TiMn6Cu8Ge9 (P6/mmm) | ML-r²SCAN (remark: probably metallic, and in good metals electrons carry most of the heat) | κ_min 1.05 W/(m K)